ML estimates for materials that may not exist:

We ran ML-r2SCAN+rVV10 with HSE06 band edges on CuAu(101) on MgF2(110) (rutile structure) and found that its electron injection barrier is 3.19 eV. We ran ML-r2SCAN+rVV10 with HSE06 band edges on the TiN (001)–Sr-terminated SrHfO₃ (101) interface and found that its electron injection barrier is 1.23 eV. When Al(111) on MoO3(100) (molybdite structure) is calculated with ML-r2SCAN+rVV10 with HSE06 band edges, the electron injection barrier is 0.34 eV. When the Ru (0001)–TiO2-terminated SrTiO₃ (001) interface is calculated with ML-r2SCAN+rVV10 with HSE06 band edges, the electron injection barrier is 0.39 eV. When the Zn (0001)–SnO (001) interface is calculated with ML-r2SCAN+rVV10 with HSE06 band edges, the electron injection barrier is -0.27 eV. When Ag(001) on BeO(11−20) (wurtzite structure) is calculated with ML-r2SCAN+rVV10 with HSE06 band edges, the electron injection barrier is 4.81 eV. We ran ML-r2SCAN+rVV10 with HSE06 band edges on Bi(0001) on BN(110) (zinc blende structure) and found that its electron injection barrier is 2.21 eV. When TiN(001) on Ti-ended CaTiO3(010) (orthorhombic perovskite structure) is calculated with ML-r2SCAN+rVV10 with HSE06 band edges, the electron injection barrier is 0.15 eV.